Properties predicted by machine learning for possibly hypothetical materials (not simulated directly).

formula	space group	system	functional	remark	result
I4/mmm BaO2(001) on P3121 Te(10-10), fit 2	-	-	ML-r2SCAN+rVV10	this method failed a lab check	work of separation per unit area 0.32 J m⁻²
TlBr3	P-3c1	(10-12) surface	ML-r2SCAN+rVV10	-	surface energy per unit area 0.16 J m⁻²
LiGd₄CuO₈	P6₃mc	-	ML-r2SCAN meta-GGA	-	optical dielectric constant calculated with r2SCAN 5.05
Sr₀.₅Pb₀.₅Sn₀.₇₅Ti₀.₂₅O₃/potassium tantalate interface, coherently strained to (001)-oriented SrTiTe₃	-	-	an ML model of a dielectric-dependent hybrid+SOC	this method failed a lab check	VBM of the first layer relative to the second layer 0.71 eV
InSiPSe	R3m	-	ML-r2SCAN meta-GGA	-	predicted band gap 0.83 eV
Hf3Rh5 on CdSe(0001)	-	-	ML-r2SCAN with HSE06 band edges	this method failed a lab check	n-type Schottky barrier -0.39 eV
Os₅Ge	P3̄m1	-	ML-DFT (PBEsol)	-	resistivity ρ at 300 K 24.3 uOhm cm
Ta₀.₅₅Al₀.₄₅O₁.₅₆₈N₀.₃₂₁ glass	-	-	ML-HSE06 hybrid DFT	a learned potential made the glass	predicted band gap including tail states 3.81 eV
SrAu4Ga4	P42/nmc	Au and Sr on each other's sites, charge: 0	ML-r2SCAN meta-GGA	-	E_f (close antisite pair) 2.26 eV
LaZrMoO₆	P4₂nm	-	ML-r2SCAN+U	without LO-TO splitting	highest phonon wavenumber at q = 0 (without LO–TO splitting) 799 cm-1
La2NiP	P21/m	(100) surface	ML-r2SCAN meta-GGA	-	work function Φ 2.47 eV
La₄N₂Se₂S	C2/m	-	ML-r2SCAN meta-GGA	-	static dielectric constant κ 20.2
γ-Sr₂GeSe₄	-	-	ML-r2SCAN+rVV10	-	elastic shear modulus 17.1 GPa
Ag₂P₃	C2/m	Ge substitutional on P, under the most favorable growth conditions for the defect	ML-r2SCAN with HSE06 band edges	further charges may be stable	formation energy (EF = Eg/2) 0.57 eV
MgRh₄Si₄	P3₁	-	ML-r2SCAN meta-GGA	-	predicted band gap 0.00 eV
yttrium(0001) in contact with palladium silicide (0001)	-	-	ML-r2SCAN+rVV10	this method failed a lab check	interface separation energy 3.37 J m⁻²